Neural-network predictions for known or invented materials (not first-principles results)

Ag2BaMgNb2O8 in P-3, no. 147 by ML-r²SCAN → effective mass of electrons along the crystallographic c axis 1.09 m0
zirconium tungsten oxide (Zr2W2O7) in P2, no. 3 by ML-r2SCAN+U → effective mass of electrons along the crystallographic c axis 3.7 m0
BiPd2Br11 in I4/mcm by ML-r²SCAN → effective mass of electrons along the crystallographic c axis 0.58 m0
AgI2LaMo2O13 in P4_2/m, no. 84 by ML-r²SCAN → effective mass of electrons along the crystallographic c axis 3.3 m0
Rb2MnCl3F in Immm by ML-r2SCAN+U+rVV10 → effective mass of electrons along the crystallographic c axis 1.45 m0
barium indium selenide (Ba2In2Se5) in C2/c, no. 15 by ML-r2SCAN+rVV10 → effective mass of electrons along the crystallographic c axis 0.276 m0
As6Ca10S24Se in P-3, no. 147 by ML-r²SCAN → effective mass of electrons along the crystallographic c axis 1.04 m0
AlAs2InS8 in R-3, no. 148 by ML-r2SCAN+rVV10 → effective mass of electrons along the crystallographic c axis 1.37 m0